Surrogate-model predictions

Task: estimate the ML-HSE06 result for the first-neighbour pair formed by one As atom in place of a host Si atom and one Sn atom in place of a host Si atom in 4H-SiC (P63mc).
Answer: binding energy for E_F pinned at mid-gap -0.03 eV

Task: estimate the ML-estimated HSE06 result for an interstitial Co atom and the N_i defect side by side in wurtzite GaN (P63mc).
Answer: fixed-charge binding energy (q = 0) 1.57 eV

Q: What does ML-estimated HSE06 give for Te on O's site next to interstitial Be in low quartz (SiO2)?
A: The binding energy (positive if they attract) (Te_O(+1) + Be_i(+2) → Te_O–Be_i(+3)) is -1.12 eV.

Task: estimate the ML-predicted HSE06 result for Nb at a Ga site paired with a H interstitial in beta-Ga2O3.
Answer: binding energy (attraction positive) for Nb_Ga(+1) + H_i(+1) → Nb_Ga–H_i(+2) -0.36 eV

Task: estimate the surrogate HSE06 result for a nearest-neighbor pair of a Ta_Zn substitution and Ga on the O site in crystalline InGaZnO4, with Ga and Zn ordered in rows.
Answer: neutral binding energy 2.19 eV

Task: estimate the estimated HSE06 result for the Re-on-Al substitution directly beside the F_O substitutional defect in alpha-Al2O3 (R-3c).
Answer: complex binding energy for total charge +2 -0.4 eV

Task: estimate the estimated HSE06 result for a complex of a single Zn atom replacing B and the B_N substitutional defect at nearest-neighbour separation in bulk hexagonal BN.
Answer: binding energy with the Fermi level at the conduction band's bottom -1.28 eV

Task: estimate the estimated HSE06 result for Ba at a site normally held by Zr and the W_Zr substitutional defect side by side in monoclinic ZrO2.
Answer: fixed-charge binding energy for Ba_Zr(0) + W_Zr(+2) → Ba_Zr–W_Zr(+2) 0.26 eV

Q: What does ML-predicted HSE06 give for the Ca_Zr-P_Si pair in ZrSiO4 (I41/amd)?
A: The binding energy of the +2 complex is 0.05 eV.

Task: estimate the surrogate HSE06 result for an extra Cr atom between lattice sites directly beside Cu at a site normally held by Hf in Hf0.5Zr0.5O2 in hafnia's polar orthorhombic form, with Hf and Zr in alternate (001) planes.
Answer: binding energy (attraction positive) for Cu_Hf(-1) + Cr_i(+3) → Cu_Hf–Cr_i(+2) 2.36 eV

Task: estimate the ML-predicted HSE06 result for lanthanum replacing a hafnium atom beside a boron atom occupying a hafnium site in monoclinic HfO2 (P21/c).
Answer: binding energy (positive if they attract) (B_Hf(-2) + La_Hf(-1) → B_Hf–La_Hf(-3)) 0.25 eV

Task: estimate the ML-predicted HSE06 result for a nearest-neighbor pair of F substituting for O and B in place of one Zn atom in wurtzite ZnO (P63mc).
Answer: association energy for B_Zn(+1) + F_O(+1) → B_Zn–F_O(+2) -0.25 eV

Q: What does surrogate HSE06 give for a nearest-neighbor pair of a Ni_i interstitial and a Pd atom occupying a Si site in diamond cubic Si (Fd-3m)?
A: The binding energy (positive if they attract) (Pd_Si(-1) + Ni_i(0) → Pd_Si–Ni_i(-1)) is 0.53 eV.

Q: What does surrogate HSE06 give for an Y atom occupying a La site beside a C_La substitution in hexagonal La2O3?
A: The Fermi-level-dependent binding energy at mid-gap is 0.38 eV.

Task: estimate the ML-HSE06 result for the Li_Ga-N_Sb complex in zinc-blende GaSb (F-43m).
Answer: complex binding energy with E_F at the valence band's top 0.71 eV

Q: What does estimated HSE06 give for a Ta atom occupying an Al site beside a Hf atom occupying an Al site in wurtzite AlN?
A: The binding energy (positive if they attract) (Fermi level at the conduction band's bottom) is 1.5 eV.

Task: estimate the estimated HSE06 result for a complex of the Ga vacancy and Cl occupying one As site at nearest-neighbour separation in cubic GaAs.
Answer: binding energy (positive if they attract) (between neutral defects) 3.54 eV

Q: What does estimated HSE06 give for Ge replacing a Sn atom paired with substitutional W on the Sn sublattice in rutile SnO2?
A: The association energy for Ge_Sn(0) + W_Sn(+1) → Ge_Sn–W_Sn(+1) is 0.07 eV.

Q: What does ML-predicted HSE06 give for a complex of a Ta atom occupying a La site and a C_i interstitial in rhombohedral LaAlO3 (R-3c)?
A: The stabilization energy of the pair in Ta_La(0) + C_i(-2) → Ta_La–C_i(-2) is 1.69 eV.